At the ML model of a dielectric-dependent hybrid + spin-orbit coupling level, β-Al1.5Ga0.5O3/β-Ga2O3 on β-Ga2O3(001) (remark: this method failed a lab check) shows a barrier height for holes going from β-Al₁.₅Ga₀.₅O₃ to β-Ga₂O₃ of -0.26 eV.

At the ML model of a dielectric-dependent hybrid + spin-orbit coupling level, a BaHf₀.₂₅Ge₀.₇₅O₃/KTa₀.₅Sb₀.₅O₃ heterostructure, pseudomorphic on BaHf₀.₂₅Ge₀.₇₅O₃(001) (remark: this method failed a lab check) shows a barrier height for holes going from BaHf₀.₂₅Ge₀.₇₅O₃ to KTa₀.₅Sb₀.₅O₃ of 0.47 eV.

At the ML model of a dielectric-dependent hybrid + spin-orbit coupling level, a Ba₀.₅Sr₀.₅HfO₃/NaSbO₃ heterostructure, pseudomorphic on NdScO₃(001) (remark: this method failed a lab check) shows a barrier height for holes going from Ba₀.₅Sr₀.₅HfO₃ to NaSbO₃ of 0.14 eV.

At the ML model of a dielectric-dependent hybrid + spin-orbit coupling level, β-Al1.25Ga0.75O3/β-Ga2O3 on β-Al0.75In0.25GaO3(−201) (remark: this method failed a lab check) shows a barrier height for holes going from β-Al₁.₂₅Ga₀.₇₅O₃ to β-Ga₂O₃ of -0.27 eV.

At the ML model of a dielectric-dependent hybrid + spin-orbit coupling level, a β-Al₀.₇₅Ga₁.₂₅O₃/β-Al₀.₇₅In₀.₅Ga₀.₇₅O₃ heterostructure, pseudomorphic on β-Ga₂O₃(001) (remark: this method failed a lab check) shows a barrier height for holes going from β-Al₀.₇₅Ga₁.₂₅O₃ to β-Al₀.₇₅In₀.₅Ga₀.₇₅O₃ of -0.18 eV.

According to an ML model of a dielectric-dependent hybrid + spin-orbit coupling, a K₀.₅Ag₀.₅SbO₃/LaInO₃ heterostructure, pseudomorphic on Ca₀.₅Pb₀.₅HfO₃(001) (remark: this method failed a lab check) has a barrier height for holes going from K₀.₅Ag₀.₅SbO₃ to LaInO₃ of 0.28 eV.

At the ML model of a dielectric-dependent hybrid + spin-orbit coupling level, a K₀.₅Ag₀.₅TaO₃/LaScO₃ heterostructure, pseudomorphic on CaZr₀.₅Sn₀.₅O₃(001) (remark: this method failed a lab check) shows a barrier height for holes going from K₀.₅Ag₀.₅TaO₃ to LaScO₃ of 0.18 eV.

At the ML model of a dielectric-dependent hybrid + spin-orbit coupling level, a La₀.₅Y₀.₅ScO₃/BiAl₀.₂₅Sc₀.₇₅O₃ heterostructure, pseudomorphic on PbTiO₃(001) (remark: this method failed a lab check) shows a barrier height for holes going from La₀.₅Y₀.₅ScO₃ to BiAl₀.₂₅Sc₀.₇₅O₃ of -0.96 eV.

At the ML model of a dielectric-dependent hybrid + spin-orbit coupling level, a La₀.₅Y₀.₅ScO₃/Ba₀.₅Ca₀.₅TiO₃ heterostructure, pseudomorphic on SrTiO₃(001) (remark: this method failed a lab check) shows a barrier height for holes going from La₀.₅Y₀.₅ScO₃ to Ba₀.₅Ca₀.₅TiO₃ of -0.14 eV.

According to an ML model of a dielectric-dependent hybrid + spin-orbit coupling, a LaScO₃/Ba₀.₅Sr₀.₅Hf₀.₂₅Ti₀.₇₅O₃ heterostructure, pseudomorphic on KTa₀.₅Nb₀.₅O₃(001) (remark: this method failed a lab check) has a barrier height for holes going from LaScO₃ to Ba₀.₅Sr₀.₅Hf₀.₂₅Ti₀.₇₅O₃ of -0.10 eV.

At the ML model of a dielectric-dependent hybrid + spin-orbit coupling level, a Ba₀.₅Ca₀.₅Hf₀.₂₅Ti₀.₇₅O₃/LaAl₀.₂₅Sc₀.₇₅O₃ heterostructure, pseudomorphic on KNbO₃(001) (remark: this method failed a lab check) shows a barrier height for holes going from Ba₀.₅Ca₀.₅Hf₀.₂₅Ti₀.₇₅O₃ to LaAl₀.₂₅Sc₀.₇₅O₃ of -0.05 eV.

At the ML model of a dielectric-dependent hybrid + spin-orbit coupling level, Sr0.5Ca0.5SnO3/SrZr0.75Sn0.25O3 on SrZr0.5Hf0.5O3(001) (remark: this method failed a lab check) shows a barrier height for holes going from Sr₀.₅Ca₀.₅SnO₃ to SrZr₀.₇₅Sn₀.₂₅O₃ of -0.07 eV.

According to an ML model of a dielectric-dependent hybrid + spin-orbit coupling, a β-Al₀.₂₅In₀.₂₅Ga₁.₅O₃/β-Al₀.₅Ga₁.₅O₃ heterostructure, pseudomorphic on β-Al₁.₅Ga₀.₅O₃(010) (remark: this method failed a lab check) has a barrier height for holes going from β-Al₀.₂₅In₀.₂₅Ga₁.₅O₃ to β-Al₀.₅Ga₁.₅O₃ of 0.01 eV.

At the ML model of a dielectric-dependent hybrid + spin-orbit coupling level, a Sr₀.₅Pb₀.₅Sn₀.₇₅Ti₀.₂₅O₃/BaZrO₃ heterostructure, pseudomorphic on NaNbO₃(001) (remark: this method failed a lab check) shows a barrier height for holes going from Sr₀.₅Pb₀.₅Sn₀.₇₅Ti₀.₂₅O₃ to BaZrO₃ of 1.05 eV.

According to an ML model of a dielectric-dependent hybrid + spin-orbit coupling, AgTaO3/LaAl0.75Y0.25O3 on PrScO3(001) (remark: this method failed a lab check) has a barrier height for holes going from AgTaO₃ to LaAl₀.₇₅Y₀.₂₅O₃ of 0.63 eV.

At the ML model of a dielectric-dependent hybrid + spin-orbit coupling level, a SrSn₀.₅Ge₀.₅O₃/CaHf₀.₅Ti₀.₅O₃ heterostructure, pseudomorphic on SrTiO₃(001) (remark: this method failed a lab check) shows a barrier height for holes going from SrSn₀.₅Ge₀.₅O₃ to CaHf₀.₅Ti₀.₅O₃ of -0.24 eV.